Estimates from a network trained on simulations for possibly hypothetical materials (not first-principles results)

Selenium vacancy hopping in cubic HgSe in F-43m (ion charge: -2, path: the easiest) was studied in ML-HSE06 on a learned potential's paths, where its migration energy barrier equals 0.7 eV. Al migration by the vacancy mechanism in GaAlN2 in Pna21 (charge: 3, path: the easiest) was studied in ML-r2SCAN on a learned potential's paths, where its migration energy barrier equals 2.4 eV. Copper vacancy hopping in triclinic LaCu₂InO₅ in P1 (ion charge: 2, path: the easiest) was studied in ML-r2SCAN on a learned potential's paths, where its migration energy barrier equals 1.3 eV. Caᵢ diffusion in cubic Ca₃SiS in Pm-3m (ion charge: 2, path: the easiest) was studied in ML-r2SCAN on a learned potential's paths, where its migration energy barrier equals 0.2 eV. Within ML-HSE06 on a learned potential's paths, barium vacancy hopping in orthorhombic BaAg₂S₄ in Fddd (ion charge: 2, path: the easiest) is found to have a migration energy barrier of 1.3 eV. Within ML-r2SCAN on a learned potential's paths, Al migration by the interstitial mechanism in TiAl4C4 in P-3m1 (path: the easiest) is found to have a migration energy barrier of 1.0 eV. Liᵢ diffusion in tetragonal LiTlTe₂ in I-42d (ion charge: 1, path: the easiest) was studied in ML-HSE06 on a learned potential's paths, where its migration energy barrier equals 0.3 eV. Magnesium vacancy hopping in orthorhombic Mg₂CdSe₃ in Fdd2 (ion charge: 2, path: the easiest) was studied in ML-HSE06 on a learned potential's paths, where its migration energy barrier equals 0.8 eV. Within ML-HSE06 on a learned potential's paths, strontium vacancy hopping in scheelite-type SrCrO₄ (ion charge: 2, path: the easiest) is found to have a migration energy barrier of 1.9 eV. Within ML-HSE06 on a learned potential's paths, Ba migration by the interstitial mechanism in BaZn3Sn4O12 in Im-3 (charge: 3, path: the easiest) is found to have a migration energy barrier of 1.0 eV. Feᵢ diffusion in hexagonal Fe in P6₃/mmc (path: the easiest) was studied in ML-r2SCAN on a learned potential's paths, where its migration energy barrier equals 0.3 eV. Cu migration by the vacancy mechanism in La5CuS8 in I-4 (charge: 2, path: the easiest) was studied in ML-r2SCAN+rVV10 on a learned potential's paths, where its migration energy barrier equals 0.8 eV. Oᵢ diffusion in rhombohedral MoO₂ in R3m (path: the easiest) was studied in ML-r2SCAN+rVV10 on a learned potential's paths, where its migration energy barrier equals 0.6 eV. Within ML-r2SCAN on a learned potential's paths, vanadium vacancy hopping in cubic V₃Co in Fm-3m (path: the easiest) is found to have a migration energy barrier of 0.6 eV. Within ML-r2SCAN+rVV10 on a learned potential's paths, Cdᵢ diffusion in rhombohedral CdAlSbS in R3m (ion charge: 2, path: the easiest) is found to have a migration energy barrier of 0.3 eV. Within ML-HSE06 on a learned potential's paths, yttrium vacancy hopping in monoclinic Y₂Ge₂O₇ in C2/m (ion charge: 3, path: the easiest) is found to have a migration energy barrier of 1.5 eV.